Estimates, from a fitted model

# ML-estimated band-gap energy [eV]; ML-estimated formation energy [eV per atom]
Ca0.09Zn0.91O (P63mc) = 3.3, -1.9
CuMn0.05Ni0.95Cr2O8 = 1.4, -1.5
Mg3Sc2Zn10Te12Se4 = 2.0, -0.8
AsP2 = 0.21, -0.04
CeSrS3 (Pnma) = 2.1, -2.3
Li2Ge3Bi2O10 = 3.6, -1.8
Al0.9Ga0.1Sb0.2As0.8 = 1.8, -0.49
ZnTm2Te4 = 1.0, -1.2
K2Mo2TeO4F6 = 2.9, -2.3
Sn5AuTe8 = 0.39, -0.22
Cd2Al3Li3S8 = 4.0, -1.3
Mn2HoBO7 = 1.8, -2.6
MnPdCl4O12 = 2.3, -0.29
La2ClCO3 = 4.3, -3.0
Ta2Ti3O9 = 0.41, -3.1
Sn0.3Ge0.7Se = 1.0, -0.34
Sn0.85Sr0.15B2O3F2 (P31m) = 5.1, -2.6
Ag5AlO4 = 1.8, -0.9
Bi0.46Sb1.54Se2.8S0.2 (Pnma) = 1.0, -0.26
Rb2YP2Se7 = 2.1, -1.0
Al2HgTe4 = 1.8, -0.50
InAs0.88P0.12 = 0.46, -0.31
Ag6AsS5Br = 1.4, -0.19
V3Sr2Se5S18 = 1.4, -0.70
RbYbTe2 = 1.6, -1.5
In0.32Ga0.68As = 1.0, -0.37
SiAsPd = 0.8, -0.38
Ca3Cu2Cl2S4 = 2.1, -1.7
Cu2.1Zn1.02Ge0.77Si0.01Sn0.19Se4 (I-4) = 1.3, -0.46
NaOs0.98W0.02O3 (Pnma) = 0.07, -1.5
La0.52Y0.48H3 = 2.3, -0.62
PdRb2N2 = 1.3, -0.19